However they are worded, all statements below give machine-learned estimates of the named method's results, not calculations or measurements. Some random noise has been added.

Applied to substitutional Fe on the W site adjacent to Sc in an interstitial position in 2H-WSe2, ML-predicted HSE06 gives the binding energy of the complex (energy cost of separating the pair) for neutral defects as 1.9 eV.
Density functional theory with ML-predicted r2SCAN+rVV10 puts the relaxed separation work for Ta(110) on WSi₂(101) with 0.32 ML of chlorine where the two meet (remark: this method has passed no lab check, and failed one on pairs that react) at 1.3 J/m^2.
If ML-predicted r²SCAN is used for the Sn(100)/ZnWO₄(010) interface after the addition of an amount of chromium equivalent to 0.40 ML (remark: not checked against measurements), the resulting relaxed interfacial work of separation is about 0.5 J/m^2.
The total binding energy (fully separated minus clustered, neutral charge states throughout) that ML-predicted HSE06 assigns to a monovacancy with one Ga and three Al substituted in its first shell in diamond cubic Si (Fd-3m) is 4.8 eV.
Q: What is the ML-predicted HSE06 binding energy for neutral defects (energy released on pairing) for the boron–tellurium complex (B_{i}–Te_{Si}) in diamond cubic Si? A: 1.37 eV.
According to ML-predicted HSE06, the binding energy (positive if they attract) (between neutral defects) for the vacancy-P pair (V(Zn)–P(O)) in ZnGaInO4 (P2/m, monoclinic, modeled as an ordered alloy) equals 4.0 eV.
The entry for a Ga–F defect pair (Ga_Ge–F_i) in germanium (Ge) records the ML-predicted HSE06 pair binding energy (positive if bound) for neutral pair from neutral constituents as 0.89 eV.
Based on ML-predicted r²SCAN, the film-substrate work of separation (including relaxation, with the impurity remaining on the surface where it is more stable) for a layer of Sc(0001) on a substrate of B-terminated ZrB₂(0001) with 4.9 fluorine atoms per square nanometre sandwiched between them (remark: not checked against measurements) is estimated at about 6.0 J/m^2.
The ML-predicted r²SCAN functional places the solute segregation energy (energy with the dopant at its preferred interface site less that with it in the semiconductor) for a-HfO₂ on Ge(100) with a substitutional phosphorus atom at the interface (remark: an idealized interface; a learned potential made the glass) at -1.3 eV.
We consider an overlayer of CoAl(110) on baddeleyite-structured ZrO₂(-111) with 13.5 atoms/nm² of fluorine at the buried interface (remark: this method failed a lab check: a work of adhesion's change between two substrates), for which the ML-predicted r2SCAN+rVV10 relaxed work of adhesion is 0.8 J/m^2.
Note on the Al_i defect at the a-Hf₂La₂O₇/Si(100) interface (remark: an idealized interface; a learned potential made the glass): segregation energy (minimum dopant energy over interface sites minus its energy within the semiconductor) with ML-predicted r²SCAN is -3.4 eV.
Q: What is the ML-predicted r²SCAN segregation energy (negative when the best interface site is more stable than a site inside the semiconductor) for the Sn_Si substitutional defect in the interfacial region of a-Hf₀.₆Mg₀.₄O₁.₆/Si(100) (remark: an idealized interface; a learned potential made the glass)? A: -0.3 eV.
For Br substituting for Ge complexed with an interstitial Fe atom (Br_Ge–Fe_i) in zinc blende SiGe (ordered alloy structure), the binding energy (positive if they attract) (between neutral defects) expected from ML-predicted HSE06 is 1.8 eV.
